Ti3Sb/GaP(001) by ML-r2SCAN with HSE06 band edges (remark: this method failed a lab check) → ΦBn 1.07 eV